Properties predicted by machine learning for real and hypothetical materials (not simulated directly)

Ca2Y3B4 in R-3m was studied in ML-DFT-PBEsol, where its predicted band gap equals 0.00 eV.